The numbers that follow are not calculations or measurements: all are machine-learned estimates of what the specified method would give. Some random noise has been added.

For a vacancy decorated with one Sn and one S on adjacent substitutional sites in diamond-cubic germanium (Fd-3m), the ML-HSE06 total binding energy (energy released on assembling the neutral cluster from isolated neutral defects) is 2.56 eV.
Within ML-HSE06, the incremental interstitial binding energy for Au at an interstitial site held at the vacancy-dopant cluster N2V in diamond cubic Si (remark: all defects neutral) comes to 4.2 eV.
The predicted binding energy (positive if they attract) (between neutral defects) for the fluorine-oxygen pair (F_Ge–O_Ge) in α-Ge, using ML-HSE06, is 1.6 eV.
Evaluating the binding energy of the complex (isolated defects minus complex) for neutral defects for a Cd-for-Ge substitution paired with an Al-for-Ge substitution in zinc-blende SiGe (chemically ordered alloy) with ML-HSE06 gives 0.8 eV.
Modelling the dopant-decorated vacancy Bi2Ge2V in Si (remark: all defects neutral) with ML-HSE06, one finds that the cumulative binding energy is 4.4 eV.
If you need the incremental binding energy (separate cluster and interstitial minus the combined complex, all neutral) for the dopant-decorated vacancy C3V in diamond-cubic Ge (Fd-3m, #227) after capturing a single Cu interstitial, ML-HSE06 gives 3.8 eV.
For the dopant-decorated vacancy Mg3V in diamond cubic Si (Fd-3m) with a single Co interstitial attached, the capture energy (drop in energy on adding one neutral interstitial to the neutral cluster) at the ML-HSE06 level of theory is about 2.6 eV.
The binding energy (positive if they attract) (between neutral defects) obtained with ML-HSE06 for F on Ge's site next to Mg on Ge's site in diamond-cubic Ge (Fd-3m) is 2.7 eV.
Within ML-HSE06, the binding energy (positive if they attract) (between neutral defects) for a defect pair of a Ru substitutional and a Ga substitutional in Si comes to about 0.11 eV.
Evaluating the E_bind for neutral defects (energy released on pairing) for Ta on Si's site next to interstitial Ni in zinc-blende SiGe (F-43m, an ordered alloy) with ML-HSE06 gives 1.6 eV.
